Machine-learning estimates, not calculations

crystal & method & work of separation W$_{sep}$ [J m⁻²] \\
\hline
Pt$_2$Si(100)/PrB$_6$(111) interface & ML-estimated r²SCAN+rVV10 & 2.1 \\